Neural-network predictions for materials that may not exist

crystal & functional & remark & effective work function [eV] \\
\hline
crystalline AgTc gate on HfO2, interfacial oxygen 7 nm⁻² & ML-r2SCAN meta-GGA & a learned potential made the glass; this method failed a lab check & 5.23 \\
crystalline TiNiN2 on amorphous HfO2 with 2 O/nm² between them & ML-r2SCAN meta-GGA & a learned potential made the glass; this method failed a lab check & 4.76 \\